Surrogate-model predictions

Compound; Functional; Remark; Work of separation [J/m²]
TiSi2(010) (Fddd) on rhombohedral Sb2Te3(0001); surrogate r²SCAN+rVV10; this method failed a lab check: work of separation; 0.9
cubic LuPd(110) on tetragonal ScPO4(110); surrogate r²SCAN+rVV10; this method failed a lab check: work of separation; 1.2
tetragonal TiSb2(110) on tetragonal FePd(001); surrogate r²SCAN+rVV10; -; 3.3
D022 NbGa3(112) on cubic NiAl(110); surrogate r²SCAN+rVV10; -; 2.6